Y₃Al₃GaCo₃Cu₄ [P1, triclinic]
functional: ML-r2SCAN
plasma frequency: 2.4 eV

R-3m KErTe2(10-14) on P63mc ZnO(11-20)
functional: ML-r2SCAN+rVV10 with HSE06 band edges
remark: 4f levels left out
valence offset (film less substrate): 2.1 eV

PaBr₄F [I4/m, tetragonal]
functional: ML-r2SCAN+rVV10
formation energy: -2.1 eV per atom

Gd₃O [R-3c, rhombohedral]
functional: ML-r2SCAN
shear modulus: 30 GPa

Ce3CuSiS7 [P63], (10-11) surface, from the bulk band edges
functional: ML-r2SCAN
ionization potential: 4.8 eV

C₃₀H₂₂Br₄LiN₈O₄ [P-1, triclinic]
functional: ML-r2SCAN+rVV10
shear modulus: 6 GPa

Ca₄TaIn₄Ru [Cmmm, orthorhombic]
functional: ML-r2SCAN
bulk modulus: 49 GPa

La2CdGe3 [Pnma], neutral La vacancy, La-rich
functional: ML-r2SCAN
formation energy: 4.1 eV